Learned estimates of DFT results for real and hypothetical materials.

| formula | symmetry | case | theory | remark | trap level Et − Ev (0/+) [eV] |
|---|---|---|---|---|---|
| BaK2O2 | I41/amd, tetragonal | missing O atom | ML-HSE06 | further charges may be stable | 2.96 |
| SrIn2O4 | P63/mcm, hexagonal | O self-interstitial | ML-r2SCAN with HSE06 band edges | further charges may be stable | 0.91 |
| Cu2HfTe2Se | C2/m, monoclinic | Nb substitutional on Hf | ML-DD-RSH-CAM | further charges may be stable | 0.11 |
| Ag2In2Te3S | C2 | O on Te's site | ML-HSE06 | further charges may be stable | 0.01 |
| TiVN3 | C2/c | Al on N's site | ML-HSE06 | further charges may be stable | 1.71 |
| Al3BC | Pnma, orthorhombic | P substitutional on C | ML-r2SCAN with HSE06 band edges | further charges may be stable | 1.07 |
| hexagonal Mg3BN3 | - | Si substitutional on B | ML-HSE06 | further charges may be stable | 0.53 |
| BiBO3 | P213, cubic | F substitutional on O | ML-HSE06 | further charges may be stable | 3.95 |
| Sr(NO3)2 | Pa-3, cubic | F substitutional on O | ML-r2SCAN with HSE06 band edges | further charges may be stable | 2.16 |
| YF3 | Pnma | Zr on Y's site | ML-HSE06 | further charges may be stable | 7.44 |
| Cu3B2GaSe6 | C2, monoclinic | Ni substitutional on Cu | ML-HSE06 | further charges may be stable | 0.38 |
| NaNbO3 | R3c, rhombohedral | missing O atom | ML-HSE06 | further charges may be stable | 4.25 |
| CuSnAsS | R3m, rhombohedral | Sn-on-Cu antisite | ML-r2SCAN with HSE06 band edges | further charges may be stable | 0.34 |
| Ba2GaTaO6 | P-1 | O vacancy | ML-DD-RSH-CAM | further charges may be stable | 4.27 |
| Ba2SiO4 | P-3m1, trigonal | Nd substitutional on Ba | ML-r2SCAN with HSE06 band edges | further charges may be stable; 4f levels left out | 5.16 |
| LuTaO4 | P2/c, monoclinic | Ge substitutional on Ta | ML-r2SCAN with HSE06 band edges | further charges may be stable | 0.74 |
| PtCNO6 | P1, triclinic | H in an interstitial position | ML-r2SCAN+rVV10 with HSE06 band edges | further charges may be stable | 1.44 |
| ZrRhSb | F-43m, cubic | Te substitutional on Sb | ML-DD-RSH-CAM | further charges may be stable | 1.44 |
| C16H16O5Bi | P-1, triclinic | S substitutional on O | ML-r2SCAN+rVV10 with HSE06 band edges | further charges may be stable | 0.51 |
| MgBi2Se4 | Fd-3m | Pb on Bi's site | ML-DD-RSH-CAM | further charges may be stable | 0.33 |
| BeGaBO4 | R-3 | interstitial O | ML-HSE06 | further charges may be stable | 1.10 |
| Ca2Y2AgSbSe7 | P-1 | F on Se's site | ML-r2SCAN+rVV10 with HSE06 band edges | further charges may be stable | 1.34 |
| BaLa2ZnS5 | I4/mcm, tetragonal | La-on-Zn antisite | ML-r2SCAN with HSE06 band edges | further charges may be stable | 2.31 |
| Bi6ZnO7(PO4)2 | C2 | Cl on O's site | ML-HSE06 | further charges may be stable | 3.48 |